Properties predicted by machine learning (not first-principles results).

Crystal  Functional  GB segregation free energy [eV]
Au in Cu at 800 K  ML-DFT (r2SCAN)  -0.32
Rh in the Pt matrix (T = 500 K)  ML-DFT (r2SCAN)  0.06
Hf in Ni at 600 K  ML-DFT (r2SCAN)  -0.90
In in the Ir matrix (T = 750 K)  ML-DFT (r2SCAN)  -0.78
Au in Ti at 500 K  ML-DFT (r2SCAN)  -0.34
In in the Ru matrix (T = 700 K)  ML-DFT (r2SCAN)  -0.73
Ca in Ti at 750 K  ML-DFT (r2SCAN)  -0.31
K in Ni at 700 K  ML-DFT (r2SCAN)  -1.99
F in the Ag matrix (T = 800 K)  ML-DFT (r2SCAN)  -0.59
Ca in Al at 400 K  ML-DFT (r2SCAN)  -1.14
Sr in the Cu matrix (T = 400 K)  ML-DFT (r2SCAN)  -2.00
Nb in hcp Co at 400 K  ML-DFT (r2SCAN)  -0.49
Cr in the Ni matrix (T = 900 K)  ML-DFT (r2SCAN)  -0.18
Mg in the Cu matrix (T = 600 K)  ML-DFT (r2SCAN)  -0.46
O in the Pt matrix (T = 550 K)  ML-DFT (r2SCAN)  -0.53
Fe in the Al matrix (T = 850 K)  ML-DFT (r2SCAN)  -0.34